BaCa (R-3m) by ML-r2SCAN+rVV10 → ħω_p 1.58 eV
Ti3Pd4Pt2 (P-3) by ML-r2SCAN meta-GGA → ħω_p 2.41 eV
ZrPt6Zn (P4/mmm) by ML-r2SCAN meta-GGA → ħω_p 4.51 eV
SnAl$_{2}$Sr$_{6}$ (Immm, No. 71) by ML-r2SCAN meta-GGA → ħω_p 1.67 eV
TiSn2V2S6 (C2/m) by ML-r2SCAN meta-GGA → ħω_p 1.51 eV
Nb$_{3}$Mn$_{24}$ScGe$_{24}$ (P321, No. 150) by ML-r2SCAN meta-GGA → ħω_p 1.83 eV
Ga$_{8}$ZnSc$_{2}$ (P4/mmm, No. 123) by ML-r2SCAN meta-GGA → ħω_p 5.75 eV
GaYCa$_{2}$Si$_{4}$Ge (P3m1, No. 156) by ML-r2SCAN meta-GGA → ħω_p 2.90 eV
RuMg$_{2}$Ge (R32, No. 155) by ML-r2SCAN+rVV10 → ħω_p 3.19 eV
AuRh$_{2}$Nb (Pmmn, No. 59) by ML-r2SCAN meta-GGA → ħω_p 3.54 eV
RhNb$_{8}$Ti$_{2}$ (C2/m, No. 12) by ML-r2SCAN meta-GGA → ħω_p 4.02 eV
Pt$_{3}$InHo$_{2}$La$_{2}$ (P4mm, No. 99) by ML-r2SCAN meta-GGA → ħω_p 3.67 eV
MnW$_{2}$B$_{2}$ (Cmmm, No. 65) by ML-r2SCAN, from the Fermi surface → average plasma frequency ω$_{p}$ 4.28 eV
Hf4MnIn3 (P4/mmm) by ML-r2SCAN meta-GGA → ħω_p 3.59 eV
InAu$_{3}$Sb (P$\bar{3}$m1, No. 164) by ML-r2SCAN meta-GGA → ħω_p 6.33 eV
ScCa$_{4}$S$_{5}$ (I4/mmm, No. 139) by ML-r2SCAN meta-GGA → ħω_p 2.28 eV
In$_{8}$PtCe$_{2}$ (P4/mmm, No. 123) by ML-r2SCAN meta-GGA → ħω_p 3.53 eV
Ba3Ag2Al2 (C2/m) by ML-r2SCAN meta-GGA → ħω_p 2.54 eV
Sr$_{3}$Si$_{10}$Os$_{10}$Pt$_{2}$ (I4/mmm, No. 139) by ML-r2SCAN meta-GGA → ħω_p 3.28 eV
In$_{2}$Co$_{4}$La$_{3}$ (C2/m, No. 12) by ML-r2SCAN meta-GGA → ħω_p 1.99 eV
Au$_{2}$Ag$_{3}$Tl$_{3}$Er$_{2}$Gd$_{6}$ (P$\bar{3}$m1, No. 164) by ML-r2SCAN meta-GGA → ħω_p 2.33 eV
SnMo$_{5}$Ta$_{6}$ (Immm, No. 71) by ML-r2SCAN meta-GGA → ħω_p 3.64 eV
Li3Co12SnSbP36 (Im-3) by ML-r2SCAN meta-GGA → ħω_p 1.87 eV
Pt$_{2}$IrAg (P4mm, No. 99) by ML-r2SCAN meta-GGA → ħω_p 5.82 eV